# Approximate values from a learned model for possibly hypothetical materials (not simulated directly)

| compound | symmetry | functional | average electron effective mass [m0] |
|---|---|---|---|
| Hf7Al7RhF53 | I-42d, no. 122 | ML-r2SCAN+rVV10 | 13.5 |
| GeI3 | Pnma, no. 62 | ML-r2SCAN+rVV10 | 1.29 |
| Hg11B4Rb4Br16 | C2/m, no. 12 | ML-r2SCAN+rVV10 | 0.65 |
| C6H6MnN4S2 | P2_1/c, no. 14 | ML-r2SCAN+rVV10 | 8.8 |
| C18H17GeO4 | P2_1, no. 4 | ML-r2SCAN+rVV10 | 8.2 |
| YSnSbO6 | P-4m2, no. 115 | ML-DFT-r2SCAN | 0.37 |
| CuCo2(VO4)2 | P-1, no. 2 | ML-r2SCAN+U | 9.2 |
| Rb2MgSnTe4 | I-42m, no. 121 | ML-r2SCAN+rVV10 | 0.39 |